ML-DFT-r2SCAN gives MgZnSiGeN₄ [P6̄, hexagonal] a bulk elastic modulus of 184 GPa.
ML-HSE06 + spin-orbit coupling predicts that the AlAsP (25% P)/InP interface on In₀.₉₃₇₅Al₀.₀₆₂₅P(110) (remark: this method failed a lab check) has a conduction band lineup (second layer measured from the first layer) of -0.27 eV.
ML-HSE06 + spin-orbit coupling gives Ge/Si0.8125Ge0.09375Sn0.09375 on Si(001) (remark: this method failed a lab check) a valence band lineup (first layer measured from the second layer) of 0.58 eV.
ML-r2SCAN+rVV10 predicts that a film of La₂Hf₂O₇(110) [Fd3̄m] on NbP(001) [I4₁md] (remark: this method failed a lab check) has a work of interfacial separation of 1.57 J/m².
ML-r2SCAN with HSE06's shift gives amorphous Nb₄₆Se₂₆Sb₁₈Ag₁₀ (remark: a learned potential made the glass; this method failed a lab check) an estimated Tauc optical gap of 1.81 eV.
ML-r2SCAN with hybrid band edges gives amorphous Sr0.8In0.2O1.1 on Si (remark: a learned potential made the glass; this method failed a lab check) a conduction-edge offset (barrier for electrons) of 0.37 eV.
ML-r2SCAN with HSE06 band edges predicts that Hf on N's site in Hf3WN6 [Pna21] (remark: further charges may be stable) has a transition level ε(+/0) measured from the VBM of 2.26 eV.
ML-DFT-r2SCAN gives HfAl12 [P63/m] a bulk elastic modulus of 94 GPa.
ML-DFT-r2SCAN gives amorphous Fe67B23C7Co3 (remark: a learned potential made the glass) a formation energy of 0.07 eV atom⁻¹.
ML-DD-RSH-CAM predicts that a sulfur vacancy in Ge₂SnS₆ [C2/m, monoclinic] (remark: further charges may be stable) has an acceptor ionization energy (0/-) of 2.25 eV.
ML-DFT-r2SCAN gives BaCd(O₂)₂ [I4₁/a, tetragonal] a me* of 0.83 m0.
ML-r2SCAN+rVV10 predicts that Ca2Ga2SeS4 [P-3m1] has a κL (avg., isotopically pure, 300 K, r2SCAN-BTE) of 8.4 W/mK.
ML-DFT-r2SCAN predicts that amorphous Y40La32Si28 oxynitride with 20% N (remark: a learned potential made the glass) has an estimated band gap Eg including band-tail states of 3.22 eV.
ML-DFT-r2SCAN gives B₅C₂N₅ [P3m1, trigonal] a formation enthalpy of -0.99 eV atom⁻¹.
ML-DFT-HSE06 predicts that an oxygen vacancy in NaPr(SO₄)₂ [P1̄, triclinic] (remark: further charges may be stable; 4f levels left out) has a transition level ε(+/0) measured from the VBM of 1.84 eV.
ML-r2SCAN+rVV10 predicts that amorphous SnO₂-ZrO₂-SiO₂-In₂O₃ (molar ratio 32.2:30:26.7:11.1) (remark: a learned potential made the glass) has a formation energy of -2.55 eV atom⁻¹.